At the ML-r²SCAN with HSE06 band edges level, F substituting for O (F_O) in orthorhombic bismuth metasilicate (space group #36) (remark: further charges may be stable) shows a charge-state transition level (+/0) referenced to the VBM of 3.8 eV.

At the ML-r2SCAN level, hexagonal InZnGd (space group #194) shows an estimated band gap of 0.0 eV.

At the ML-DD-RSH-CAM level, Sc on N's site in Si2(CN2)N2 (space group Aea2) (remark: further charges may be stable) shows a charge-state transition level (+/0) referenced to the VBM of 4.0 eV.

At the ML-r2SCAN level, the neutral C vacancy (V_C) in hexagonal InUZrC (space group #186) (C-rich) shows a formation enthalpy of 2.8 eV.

At the ML-r²SCAN+rVV10 level, amorphous Si65Fe35 oxynitride with 45% N (remark: a learned potential made the glass) shows a mass density of 3.4 g/cm3.

According to ML-r²SCAN+U+rVV10, SrUCl6 (space group Cm) has an estimated band gap of 1.6 eV.

At the ML-r²SCAN+rVV10 level, KNaMgCl4 (space group P21/m) shows a CBM effective mass of 0.4 mₑ.

According to ML-r²SCAN with HSE06's shift, amorphous Hf37Zr32Ta23La8 oxide (remark: a learned potential made the glass; this method failed a lab check) has an estimated Eg (Tauc) of 5.0 eV.